{"compound": "Cd2GaSbO6", "space_group": "P21/c, No. 14", "system": "at 300 K", "method": "ML-r2SCAN", "isotopically pure lattice thermal conductivity [W/(m K)]": 4}
{"compound": "Mg3BN3", "space_group": "P63/m, No. 176", "system": "at 300 K", "method": "ML-r2SCAN", "isotopically pure lattice thermal conductivity [W/(m K)]": 17}
{"compound": "TlAl2As3", "space_group": "Cmc21, No. 36", "method": "ML-r²SCAN+rVV10", "mean lattice thermal conductivity with one isotope of each element at 300 K by the Boltzmann equation in r2SCAN [W/(m K)]": 8}
{"compound": "SrZnSe2", "space_group": "I-42d, No. 122", "system": "temperature: 300", "method": "ML-r²SCAN+rVV10", "mean lattice thermal conductivity with one isotope of each element at 300 K by the Boltzmann equation in r2SCAN [W/(m K)]": 0.8}
{"compound": "Rb2Pu2HfS6", "space_group": "C2/m, No. 12", "method": "ML-r2SCAN", "mean lattice thermal conductivity with one isotope of each element at 300 K by the Boltzmann equation in r2SCAN [W/(m K)]": 1.9}
{"compound": "BeAlPSe", "space_group": "P3m1", "system": "temperature: 300", "method": "ML-r2SCAN", "mean lattice thermal conductivity with one isotope of each element at 300 K by the Boltzmann equation in r2SCAN [W/(m K)]": 67}
{"compound": "LiNiF3", "space_group": "P4/mmm", "system": "at 300 K", "method": "ML-r²SCAN+U", "isotopically pure lattice thermal conductivity [W/(m K)]": 9}
{"compound": "RhZnInSe3", "space_group": "Cm, No. 8", "system": "at 300 K", "method": "ML-r²SCAN+rVV10", "isotopically pure lattice thermal conductivity [W/(m K)]": 4}